Estimated by a model fitted to DFT

Crystal; Method; Remark; Work of separation [J/m²]
P4/mmm TiAl(001) on F-43m ScAuSn(100); ML-estimated r2SCAN+rVV10; this method failed a lab check: work of separation; 3.17
cubic BaF2 (111)/hexagonal AgCoO2 (0001) interface; ML-estimated r2SCAN+rVV10; -; 0.46
hexagonal Pt2Si3 (0001)/trigonal MgBr2 (0001) interface; ML-estimated r2SCAN+rVV10; this method failed a lab check: work of separation; 0.43
hexagonal BaAg5 (11-21)/cubic FeSi (110) interface; ML-estimated r2SCAN+rVV10; this method failed a lab check: work of separation; 2.07
Sr (111) deposited on ZrO2-terminated BaZrO3 (001); ML-estimated r2SCAN+rVV10; this method failed a lab check: a work of adhesion's change between two substrates; 1.18
Pm-3m MgAu(100) on Pm-3m MgPd(111); ML-estimated r2SCAN+rVV10; -; 2.53
Fm-3m Au(111) on P-3m1 Sc2C(0001); ML-estimated r2SCAN+rVV10; -; 3.47
cubic AcH2 (111)/α-Th (110) interface; ML-estimated r2SCAN+rVV10; -; 1.6
P63mc MoN(10-10) on P6/mmm YSi2(10-10); ML-estimated r2SCAN+rVV10; -; 2.66
cubic K2Pt (110)/orthorhombic Ge2ON2 (110) interface; ML-estimated r2SCAN+rVV10; -; 1.78
orthorhombic PdSi (111)/bcc Li (110) interface; ML-estimated r2SCAN+rVV10; -; 2.24
hexagonal Tm (0001)/A15 Nb3Te (110) interface; ML-estimated r2SCAN+rVV10; -; 3.3
monoclinic Li3TaO4 (001)/cubic LiBr (100) interface; ML-estimated r2SCAN+rVV10; -; 0.43
trigonal Co2AlSi2 (11-20)/hexagonal Zr5Ge3 (10-10) interface; ML-estimated r2SCAN+rVV10; -; 3.87
Fe (110) deposited on Nb2O5 (110); ML-estimated r2SCAN+rVV10; this method failed a lab check: a work of adhesion's change between two substrates; 1.6
C15 YRh2 (110)/fcc Pt (111) interface; ML-estimated r2SCAN+rVV10; -; 4.3
Pm-3m LaSn3(110) on P-1 HfZrO4(001) [baddeleyite (001)]; ML-estimated r2SCAN+rVV10; this method failed a lab check: work of separation; 1.03
cubic LaRh2 (100)/α-W (110) interface; ML-estimated r2SCAN+rVV10; -; 4.3
fcc Pd (111)/pyrochlore Bi2Ru2O7 (110) interface; ML-estimated r2SCAN+rVV10; -; 2.05
F-43m NiMnSb(111) on Fm-3m ZrO2(111); ML-estimated r2SCAN+rVV10; this method failed a lab check: work of separation; 1.49
cubic RbAu (100)/cubic MgAl2O4 (100) interface; ML-estimated r2SCAN+rVV10; -; 1.61
cubic LaS (100)/tetragonal NbP (001) interface; ML-estimated r2SCAN+rVV10; -; 2.23
Pnma Ru2Si(001) on Pm-3n V3Si(110); ML-estimated r2SCAN+rVV10; -; 5.99
orthorhombic InBr (010)/cubic Hg3S2Cl2 (100) interface; ML-estimated r2SCAN+rVV10; -; 0.6
fcc Pd (100)/fcc Rh (100) interface; ML-estimated r2SCAN+rVV10; -; 5.14
tetragonal InBi (001)/cubic Pd3Sn (100) interface; ML-estimated r2SCAN+rVV10; -; 2.44
cubic Ta3Al2C (110)/antifluorite K2Te (110) interface; ML-estimated r2SCAN+rVV10; this method failed a lab check: work of separation; 0.99
tetragonal SmSF (001)/tetragonal Cu2HgSiTe4 (001) interface; ML-estimated r2SCAN+rVV10; -; 0.42
Mg (0001) deposited on polar orthorhombic hafnia-structured HfO2 (110); ML-estimated r2SCAN+rVV10; this method failed a lab check: a work of adhesion's change between two substrates; 1.18
B2 YAg (111)/L21 Co2FeGa (111) interface; ML-estimated r2SCAN+rVV10; -; 3.49
I4/mcm Ir3Si(001) on Pm-3m BaSnO3(100); ML-estimated r2SCAN+rVV10; this method failed a lab check: work of separation; 2.1
P6/mmm YSi2(10-10) on P6/mmm NbB2(0001); ML-estimated r2SCAN+rVV10; -; 3.95